Estimates from a network trained on simulations for real and hypothetical materials:

We ran ML-r2SCAN on orthorhombic cobalt nickel germanide CoNiGe (Pnma) and found that its plasma energy ħω_p (r2SCAN) is 2.57 eV. We ran ML-r2SCAN on BaTa2Bi2 (I4/mmm) and found that its K0 is 57 GPa. We ran ML-HSE06 on substitutional lithium on the cadmium site (Li_Cd) in wurtzite-stannite Cu2CdSiSe4 (remark: further charges may be stable) and found that its charge-state transition level (0/−) referenced to the VBM is 0.06 eV. When the monoclinic Ga-Co-Ni compound Ga5Co6Ni5(001) surface (C2/m) is calculated with ML-r2SCAN, the surface formation energy is 1.83 J/m².